{"compound": "amorphous Ta89La11 oxide", "method": "ML-r2SCAN with HSE06's shift", "remark": "a learned potential made the glass; this method failed a lab check", "estimated Tauc gap [eV]": 4.70}
{"compound": "a-Ge0.71B0.29O0.41N0.96", "method": "ML-r2SCAN with HSE06's shift", "remark": "a learned potential made the glass; this method failed a lab check", "estimated Tauc gap [eV]": 3.34}
{"compound": "amorphous Ba52Ta48 oxide", "method": "ML-r2SCAN with HSE06's shift", "remark": "a learned potential made the glass; this method failed a lab check", "estimated Tauc gap [eV]": 5.28}
{"compound": "a-Te45Ge44Se6S5", "method": "ML-r2SCAN with HSE06's shift", "remark": "a learned potential made the glass; this method failed a lab check", "estimated Tauc gap [eV]": 0.44}
{"compound": "a-Ga77S17In6", "method": "ML-r2SCAN with HSE06's shift", "remark": "a learned potential made the glass; this method failed a lab check", "estimated Tauc gap [eV]": 0.88}
{"compound": "amorphous Si68K17Zr15 oxide", "method": "ML-r2SCAN with HSE06's shift", "remark": "a learned potential made the glass; this method failed a lab check", "estimated Tauc gap [eV]": 5.97}
{"compound": "a-Si0.79B0.21O0.65N0.83", "method": "ML-r2SCAN with HSE06's shift", "remark": "a learned potential made the glass; this method failed a lab check", "estimated Tauc gap [eV]": 4.92}
{"compound": "amorphous Hf79Y8Te7Ca6 oxide", "method": "ML-r2SCAN with HSE06's shift", "remark": "a learned potential made the glass; this method failed a lab check", "estimated Tauc gap [eV]": 4.77}
{"compound": "a-Al2O3-ZrO2-Nb2O5 (molar ratio 31.4:57.1:11.4)", "method": "ML-r2SCAN with HSE06's shift", "remark": "a learned potential made the glass; this method failed a lab check", "estimated Tauc gap [eV]": 4.51}
{"compound": "a-Nb2O5-Ta2O5 (36 mol% Ta2O5, balance Nb2O5)", "method": "ML-r2SCAN with HSE06's shift", "remark": "a learned potential made the glass; this method failed a lab check", "estimated Tauc gap [eV]": 4.23}
{"compound": "amorphous Sn64In15S11Zn10 oxide", "method": "ML-r2SCAN with HSE06's shift", "remark": "a learned potential made the glass; this method failed a lab check", "estimated Tauc gap [eV]": 2.50}
{"compound": "a-SiO2-P2O5-La2O3 (molar ratio 88.9:7.2:3.9)", "method": "ML-r2SCAN with HSE06's shift", "remark": "a learned potential made the glass; this method failed a lab check", "estimated Tauc gap [eV]": 6.91}
{"compound": "a-Se58Sb27Ge15", "method": "ML-r2SCAN with HSE06's shift", "remark": "a learned potential made the glass; this method failed a lab check", "estimated Tauc gap [eV]": 1.31}
{"compound": "a-TeO2-P2O5 (molar ratio 85.1:14.9)", "method": "ML-r2SCAN with HSE06's shift", "remark": "a learned potential made the glass; this method failed a lab check", "estimated Tauc gap [eV]": 3.63}
{"compound": "amorphous Zr55Fe45 oxide", "method": "ML-r2SCAN with HSE06's shift", "remark": "a learned potential made the glass; this method failed a lab check", "estimated Tauc gap [eV]": 4.23}
{"compound": "amorphous Nb38Ge31Si31 oxide", "method": "ML-r2SCAN with HSE06's shift", "remark": "a learned potential made the glass; this method failed a lab check", "estimated Tauc gap [eV]": 4.73}
{"compound": "a-Te47Sb39Zn14", "method": "ML-r2SCAN with HSE06's shift", "remark": "a learned potential made the glass; this method failed a lab check", "estimated Tauc gap [eV]": 0.60}
{"compound": "a-Se66S23As11", "method": "ML-r2SCAN with HSE06's shift", "remark": "a learned potential made the glass; this method failed a lab check", "estimated Tauc gap [eV]": 1.62}
{"compound": "amorphous Ge11Mo14P52Se23", "method": "ML-r2SCAN with HSE06's shift", "remark": "a learned potential made the glass; this method failed a lab check", "estimated Tauc gap [eV]": 1.32}
{"compound": "amorphous Si82B11P7 oxide", "method": "ML-r2SCAN with HSE06's shift", "remark": "a learned potential made the glass; this method failed a lab check", "estimated Tauc gap [eV]": 8.10}
{"compound": "amorphous Si4Te96", "method": "ML-r2SCAN with HSE06's shift", "remark": "a learned potential made the glass; this method failed a lab check", "estimated Tauc gap [eV]": 0.51}
{"compound": "a-SrO-TiO2-ZrO2 (molar ratio 47:46:7)", "method": "ML-r2SCAN with HSE06's shift", "remark": "a learned potential made the glass; this method failed a lab check", "estimated Tauc gap [eV]": 4.67}
{"compound": "amorphous Sb32Te56Se12", "method": "ML-r2SCAN with HSE06's shift", "remark": "a learned potential made the glass; this method failed a lab check", "estimated Tauc gap [eV]": 0.66}
{"compound": "amorphous Hf78Ta15Co7 oxide", "method": "ML-r2SCAN with HSE06's shift", "remark": "a learned potential made the glass; this method failed a lab check", "estimated Tauc gap [eV]": 4.79}
{"compound": "a-Se50Sb29Ge12Sn9", "method": "ML-r2SCAN with HSE06's shift", "remark": "a learned potential made the glass; this method failed a lab check", "estimated Tauc gap [eV]": 0.81}
{"compound": "a-Si0.68Ca0.32O0.93N0.5", "method": "ML-r2SCAN with HSE06's shift", "remark": "a learned potential made the glass; this method failed a lab check", "estimated Tauc gap [eV]": 5.32}
{"compound": "amorphous La59Co41 oxide", "method": "ML-r2SCAN with HSE06's shift", "remark": "a learned potential made the glass; this method failed a lab check", "estimated Tauc gap [eV]": 4.06}
{"compound": "amorphous Hf43Zr36La21 oxide", "method": "ML-r2SCAN with HSE06's shift", "remark": "a learned potential made the glass; this method failed a lab check", "estimated Tauc gap [eV]": 5.29}
{"compound": "amorphous W61Zn39 oxynitride with 10% N", "method": "ML-r2SCAN with HSE06's shift", "remark": "a learned potential made the glass; this method failed a lab check", "estimated Tauc gap [eV]": 3.83}
{"compound": "a-WO3-ZrO2 (molar ratio 66:34)", "method": "ML-r2SCAN with HSE06's shift", "remark": "a learned potential made the glass; this method failed a lab check", "estimated Tauc gap [eV]": 4.17}
{"compound": "a-Zr0.57Mg0.35La0.08O1.27N0.22", "method": "ML-r2SCAN with HSE06's shift", "remark": "a learned potential made the glass; this method failed a lab check", "estimated Tauc gap [eV]": 3.94}
{"compound": "amorphous Ga38Sb22Ag10Se30", "method": "ML-r2SCAN with HSE06's shift", "remark": "a learned potential made the glass; this method failed a lab check", "estimated Tauc gap [eV]": 0.46}